Surrogate-model predictions for possibly hypothetical materials:

Compound, Functional, Remark, Result
IrHf/a-HfO2, ML-r²SCAN, a learned potential made the glass; this method failed a lab check, gate electrode EWF 3.73 eV
Ru(Mo) alloy at 700 K, ML-r²SCAN, -, ΔG_seg at grain boundaries -0.15 eV
TeO3(01-12)/CuSbS2(001) heterojunction, ML-r2SCAN+rVV10 with HSE06 band edges, -, valence band offset ΔE_v (positive if lower in CuSbS2) -2.30 eV
a-Zr-Nb-O (cation ratio Zr:Nb = 68:32), ML-r2SCAN with HSE06's shift, a learned potential made the glass; this method failed a lab check, predicted Tauc gap 4.38 eV